ML estimates for possibly hypothetical materials

ML-DFT (r2SCAN) predicts that Ce₃SnO₈ (P-43m, #215) (at a temperature of 300 K) has a frequency below which phonons contribute 90% of κL of 239 cm⁻¹.